Rough figures, taken from calculations and perturbed at random

crystal & space group & system & theory & result \\
\hline
TiO2 & I41/amd & H migration by the interstitial mechanism, anatase, charge +1 & approximate r2SCAN & long-range migration barrier (within the (0 0 1) plane) 0.46 eV \\
zinc-blende GaAs & - & Cu on Ga's site next to Sn on Ga's site & approximate HSE06 & complex binding energy for total charge 0 0.04 eV \\